Calculated results with some random noise added

A Mg_Hf-Ti_Hf pair in HfO2 (No. 29) was studied in approximate DFT-HSE06 (remark: the host may rearrange around Mg_Hf–Ti_Hf(0)), where its transition level below conduction band (0/-2) equals 4.81 eV.